Task: estimate the ML-r2SCAN with HSE06's shift result for amorphous 32.4Ta2O5·50.4HfO2·11.5La2O3·5.8GeO2 (remark: a learned potential made the glass; this method failed a lab check).
Answer: estimated optical gap E_opt from Tauc extrapolation 4.95 eV

Task: estimate the ML-r2SCAN+rVV10 result for tetragonal SrMoO4(101) on orthorhombic Sb2Se3(100) (remark: this method failed a lab check).
Answer: work of separation 0.31 J m-2

Q: What does ML-r2SCAN+rVV10 with HSE06 band edges give for a cubic Ca3SnO(110)/rhombohedral SmSI(0001) junction (remark: 4f levels left out)?
A: The valence band offset E_v(Ca3SnO) − E_v(SmSI) is 3.02 eV.

Task: estimate the ML model of a dielectric-dependent hybrid with spin–orbit coupling result for the BiAlxSc1−xO3 (x = 0.75)–Ba0.5Sr0.5Hf0.25Ti0.75O3 heterointerface, (001) orientation, at the in-plane lattice constant of LaAl0.75Sc0.25O3 (remark: this method failed a lab check).
Answer: conduction band offset E_c(Ba0.5Sr0.5Hf0.25Ti0.75O3) − E_c(BiAl0.75Sc0.25O3) -0.48 eV

Task: estimate the ML-DFT-HSE06 result for Nb2CrO8 (P1).
Answer: estimated energy gap 2.84 eV

Q: What does ML-DFT-r2SCAN give for the (0001) CuPt4Sb3 surface (#166)?
A: The vacuum work function is 4.58 eV.

Task: estimate the ML-DFT-r2SCAN result for amorphous 35.9Sc2O3·47.3GeO2·9.2La2O3·7.6Ta2O5 (remark: a learned potential made the glass).
Answer: estimated band gap E_g including band-tail states 3.99 eV

Q: What does ML-r2SCAN+rVV10 give for the (201) Br7Na3Tc surface (#8) (from the bulk band edges)?
A: The ionisation energy is 6.73 eV.

Task: estimate the ML-r2SCAN+rVV10 result for the Co(0001)/1L-SnS2 contact.
Answer: unrelaxed work of separation W_sep 3.56 J m-2

Task: estimate the ML-DFT-HSE06 result for an Al_Be center in ordered BeTe0.75Se0.25 (#115) (remark: further charges may be stable).
Answer: (+1/0) level relative to the valence band maximum 2.43 eV

Task: estimate the ML-r2SCAN+rVV10 result for H3In3S4Se2 (#8).
Answer: G 13.9 GPa

Q: What does ML-r2SCAN+rVV10 give for P-3m1 HfTe2(0001) on Fm-3m KCl(110) (remark: this method failed a lab check)?
A: The work of separation is 0.20 J m-2.